{"formula": "Sc3YAu2", "sg": "Pmc21", "xc": "ML-r2SCAN", "reflectivity (650 nm) [%]": 51.5}